Estimated by a model fitted to DFT

cubic HfN(100)/hexagonal La(0001) interface by ML-predicted r2SCAN+rVV10 → W_sep 2.06 J/m2
Fd-3m ZrW2(110) on P42/mnm IrO2(100) by ML-predicted r2SCAN+rVV10 → W_sep 5.94 J/m2